Estimated by a model fitted to DFT

ML-predicted HSE run on Si in Fd-3m, Cr migration by the interstitial mechanism, diamond-cubic, charge +2 finished: migration barrier = 0.91 eV
surrogate HSE run on AlN, Na–Fe defect pair (NaAl–FeAl) finished: pairing energy (energy cost of separating the pair) for p-type limit, EF = Ev = 0.12 eV
surrogate HSE run on 4H-SiC, Pt–P defect pair (PtC–PC) finished: pairing energy (energy cost of separating the pair) for P(C)• + Pt(C)′′ ⇌ (P(C)–Pt(C))′ = 0.76 eV
estimated HSE run on α-Al2O3, Be–C defect pair (Be(i)–C(Al)) (remark: shallow levels aren't counted) finished: (+/−) thermodynamic transition level above the valence band edge = 5.14 eV
ML-predicted HSE run on ZnO, Zn–Zn defect pair (Zn(i)–Zn(i)) (remark: shallow levels aren't counted) finished: (4+/2+) thermodynamic transition level below the conduction band edge = 0.54 eV
ML-estimated r²SCAN run on C in Fd-3m, Co migration by the interstitial mechanism, diamond-cubic, charge +2 finished: migration barrier = 1.29 eV
surrogate HSE run on tetragonal SrTiO3 in No. 140, Sn–Sc defect pair (SnTi–ScTi) finished: pairing energy (energy cost of separating the pair) for Sc(Ti)′ + Sn(Ti)× ⇌ (Sc(Ti)–Sn(Ti))′ = -0.19 eV
ML-HSE run on cubic In2O3, Fe–Na defect pair (Fe(i)–Na(In)) (remark: shallow levels aren't counted) finished: (+/0) thermodynamic transition level above the valence band edge = 1.64 eV